# Output of a DFT surrogate

Within ML-r²SCAN + spin-orbit coupling, C8H18S12U (P-1) is found to have a spin-splitting coefficient α_CB of 0.0000 eV Å.